Machine-learning estimates, not calculations

| Compound | Method | Remark | Interfacial work of separation [J/m2] |
|---|---|---|---|
| CuAu (101)/TiAl-terminated Ti3AlC (111) interface | surrogate r²SCAN+rVV10 | this method has passed no lab check, and failed one on pairs that react | 3.61 |
| P63/mmc Sr (10-11)/Fm-3m Ir (100) | surrogate r²SCAN+rVV10 | - | 3.21 |
| P-421c Pd4Se(001) on R-3c LaAlO3(01-12) | surrogate r²SCAN+rVV10 | this method failed a lab check: work of separation | 1.84 |
| Pm-3m BaMoO3 (110)/Im-3m W (111) | surrogate r²SCAN+rVV10 | - | 2.34 |
| F-43m SiC (110)/P2/c ScNbO4 (110) | surrogate r²SCAN+rVV10 | - | 2.13 |
| Fm-3m Ni (110)/Aea2 Si2CN4 (100) | surrogate r²SCAN+rVV10 | this method failed a lab check: work of separation | 1.97 |
| I4/mmm TaNi2(001) on I4/mmm Pa(110) | surrogate r²SCAN+rVV10 | - | 4.32 |
| Pnnm CrB4(001) on Cmc21 Mg2PN3(100) | surrogate r²SCAN+rVV10 | this method failed a lab check: work of separation | 1.86 |